formula & symmetry & case & theory & remark & result \\
\hline
Ge0.875Sn0.125/Si0.96875Ge0.03125 on Si0.375Ge0.625(001) & - & - & ML-HSE06 with spin–orbit coupling & this method failed a lab check & valence band offset ΔE$_{v}$ (positive if lower in the second layer) 1.0 eV \\
RbMgInAgF7 & P-1 & - & ML-r2SCAN & - & K$_{0}$ 47 GPa \\
Au$_{3}$In/GaN(0001) stack & - & - & ML-r2SCAN with HSE06 band edges & this method failed a lab check & electron Schottky barrier 0.9 eV \\
NdSb5O12 & R-3m & Cl on O's site, in the growth that favours it most & ML-r2SCAN with HSE06 band edges & further charges may be stable & defect formation energy with E$_{F}$ halfway between the VBM and CBM 1.6 eV \\
Be$_{2}$SnGeP$_{4}$ & I-4 & - & ML-r2SCAN & - & effective mass of a hole (m*$_{h}$) 0.4 m₀ \\
Mo3Lu on amorphous Al2O3 & - & - & ML-r2SCAN & a learned potential made the glass; this method failed a lab check & effective work function of the metal on the dielectric 3.6 eV \\
amorphous W$_{61}$Hf$_{39}$ & - & - & ML-r2SCAN & a learned potential made the glass & per-atom formation energy 0.3 eV atom⁻¹ \\
Ba$_{3}$SnO$_{4}$ & Pmn2$_{1}$ & S in an interstitial position (S$_{i}$) & an ML model of the study of a defect (r2SCAN, against HSE06's band edges) & further charges may be stable & defect formation energy (DFE) with E$_{F}$ at the center of the band gap, under defect-favoring growth conditions 2.6 eV \\
NiCO$_{3}$ & Pna2$_{1}$ & - & ML-HSE06 & - & ΔE$_{f}$ -1.4 eV atom⁻¹ \\
Ga4SiS4 & Pa-3 & (100) surface & ML-r2SCAN & - & valence band maximum below the vacuum level 6.0 eV \\
Cu (01-15) surface & R-3m & - & ML-r2SCAN+rVV10 & - & E$_{vac}$ − E$_{F}$ 4.8 eV \\
NaIn$_{5}$S$_{8}$ (110) surface & F-43m & from the bulk band edges & ML-HSE06 & - & valence band maximum below the vacuum level 6.5 eV \\
In$_{3}$GaNi$_{32}$P$_{8}$ (1-11) surface & P-1 & - & an ML model of the study of adsorption in HSE06 (starting from r2SCAN's structures) & - & CO adsorption energy (HSE06) -2.1 eV \\
K2RbNa3Ca6As6Se18 & P-1 & - & ML-r2SCAN & - & K$_{0}$ 24 GPa \\
Pt & - & Cr in dilute solid solution & ML-r2SCAN & - & impurity solution energy relative to its pure element -1.5 eV \\
Ta$_{6}$PdC$_{5}$ (11-20) surface & P6$_{3}$/mmc & - & ML-r2SCAN & - & E$_{vac}$ − E$_{F}$ 3.9 eV \\